# Machine-learning estimates for possibly hypothetical materials

cubic BaSe(100)/orthorhombic Gd3NbO7(010) by ML-r2SCAN+rVV10 with HSE06 band edges (remark: 4f levels left out) => ΔEv (BaSe relative to Gd3NbO7) 1.23 eV